Machine-learning estimates, not calculations

[estimated HSE06] wurtzite AlN, phosphorus in place of one nitrogen atom beside chlorine substituting for nitrogen: binding energy in the neutral charge state = 0.24 eV
[ML-estimated HSE06] zinc-blende GaSb, N on Sb's site next to a vacancy of Sb: defect-pair binding energy for N_Sb(0) + v_Sb(+1) → N_Sb–v_Sb(+1) = 0.33 eV
[estimated HSE06] beta-Ga2O3 [C2/m], As_O-Mg_Ga complex: binding energy associated with As_O(+3) + Mg_Ga(-1) → As_O–Mg_Ga(+2) = 1.58 eV
[surrogate HSE06] α-quartz SiO2 [P3221], Be atom occupying a Si site paired with a F interstitial: energy released by the reaction Be_Si(-1) + F_i(-1) → Be_Si–F_i(-2) = 0.03 eV
[ML-HSE06] sinoite (Si2N2O), Fe-on-Si substitution immediately neighbouring O at a site normally held by N: pair binding energy (Fe_Si(-2) + O_N(-1) → Fe_Si–O_N(-3)) = -0.01 eV
[surrogate HSE06] alpha-CaF2, Ti_Ca-O_i pair: binding energy of the neutral pair = 4.89 eV
[ML-HSE06] wurtzite GaN [P63mc], nearest-neighbor pair of fluorine substituting for nitrogen and arsenic substituting for nitrogen: complex binding energy with E_F at the valence band's top = -0.2 eV
[ML-estimated HSE06] zinc-blende InP, chlorine atom at an interstitial site beside sodium replacing an indium atom: binding energy (positive if they attract) (Na_In(-2) + Cl_i(+1) → Na_In–Cl_i(-1)) = 1.29 eV
[surrogate HSE06] wurtzite BeO [P63mc], B substituting for Be paired with Ba at a Be site: binding energy (attraction positive) for B_Be(-3) + Ba_Be(0) → B_Be–Ba_Be(-3) = 1.67 eV
[ML-estimated HSE06] 4H-SiC [P63mc], nearest-neighbor pair of platinum at a carbon site and germanium in place of one silicon atom: binding energy with the Fermi level at mid-gap = 0.18 eV
[ML-predicted HSE06] wurtzite ZnO, Ga on Zn's site next to Se on O's site: binding energy for all-neutral constituents = -0.05 eV
[ML-predicted HSE06] zircon, ZrSiO4, Zr at an interstitial site paired with the N-on-O substitution at nearest-neighbour distance: binding energy (positive if they attract) (N_O(-1) + Zr_i(0) → N_O–Zr_i(-1)) = 0.77 eV
[estimated HSE06] corundum (Al2O3), zinc at an aluminum site beside a boron atom occupying an aluminum site: energy released by the reaction B_Al(0) + Zn_Al(-1) → B_Al–Zn_Al(-1) = 0.21 eV
[ML-predicted HSE06] HfZrO4 [Pc], interstitial Fe atom next to one Ga atom in place of a host Zr atom, an ordered alloy: energy gain upon Ga_Zr(-1) + Fe_i(+3) → Ga_Zr–Fe_i(+2) = 1.33 eV
[surrogate HSE06] InGaZnO4 [P2/m], one Hf atom in place of a host Zn atom in the first coordination shell of a single Al atom replacing Ga, an ordered alloy: binding energy (positive if they attract) (between neutral defects) = 0.07 eV
[surrogate HSE06] β-Si3N4, H interstitial adjacent to the Lu_Si substitutional defect: neutral-state association energy = 4.58 eV
[ML-predicted HSE06] m-ZrO2, nearest-neighbor pair of Sn in place of one Zr atom and Sc substituting for Zr: binding energy (positive if they attract) (Fermi level at the conduction band's bottom) = -0.22 eV
[ML-predicted HSE06] diamond cubic Si, substitutional Al on the Si sublattice next to interstitial N: binding energy evaluated at mid-gap = 1.07 eV
[ML-estimated HSE06] rutile TiO2 [P42/mnm], substitutional Al on the Ti sublattice next to substitutional Ca on the Ti sublattice: binding energy (positive if they attract) (between neutral defects) = 0.66 eV
[ML-HSE06] zinc-blende GaP, tantalum on the gallium site beside selenium on the phosphorus site: binding energy (positive if they attract) (Se_P(+1) + Ta_Ga(+1) → Se_P–Ta_Ga(+2)) = -0.27 eV
[ML-predicted HSE06] zinc-blende AlAs, Ti on Al's site next to interstitial Ni: pair binding energy (Ti_Al(+1) + Ni_i(0) → Ti_Al–Ni_i(+1)) = 0.23 eV
[ML-HSE06] cubic Y2O3, Cu in place of one Y atom paired with a Na_Y substitution: energy lowering upon pairing, Cu_Y(0) + Na_Y(-2) → Cu_Y–Na_Y(-2) = 0.68 eV
[estimated HSE06] rock-salt MgO, nearest-neighbor pair of a Ni_i interstitial and germanium at a magnesium site: energy gain upon Ge_Mg(+2) + Ni_i(0) → Ge_Mg–Ni_i(+2) = 0.64 eV
[estimated HSE06] germanium, complex of Te on the Ge site and a F interstitial: complex binding energy, Te_Ge(+2) + F_i(-1) → Te_Ge–F_i(+1) = 0.79 eV
[surrogate HSE06] hexagonal BN, Fe on the B sublattice and Sc occupying one B site side by side: complex binding energy, Fe_B(-1) + Sc_B(-1) → Fe_B–Sc_B(-2) = 0.22 eV
[ML-predicted HSE06] bulk 2H-MoS2, 1NN complex of an interstitial N atom with one B atom in place of a host Mo atom: binding energy (positive if they attract) (B_Mo(-1) + N_i(0) → B_Mo–N_i(-1)) = 1.83 eV
[ML-HSE06] rutile SnO2 [P42/mnm], Ga on Sn's site next to interstitial Ni: Fermi-level-dependent binding energy at the conduction band's bottom = 0.69 eV
[surrogate HSE06] polar orthorhombic HfO2, Fe on Hf's site next to Na on Hf's site: E_B (neutral) = 0.77 eV
[ML-estimated HSE06] tetragonal SrTiO3, Ag on Ti's site next to I on O's site: binding energy (positive if they attract) (Ag_Ti(-3) + I_O(+1) → Ag_Ti–I_O(-2)) = 0.66 eV
[ML-predicted HSE06] cubic Sc2O3 [Ia-3], Hf occupying one Sc site immediately neighbouring Si occupying one Sc site: complex binding energy with E_F at the conduction band's bottom = 0.3 eV
[ML-HSE06] zinc-blende SiGe [F-43m], B at a site normally held by Si next to a single Co interstitial, an ordered alloy: Fermi-level-dependent binding energy at the conduction band's bottom = 0.43 eV
[estimated HSE06] quartz-type GeO2, Mg occupying one Ge site in the first coordination shell of F at an interstitial site: stabilization energy of the pair in Mg_Ge(0) + F_i(-1) → Mg_Ge–F_i(-1) = 1.27 eV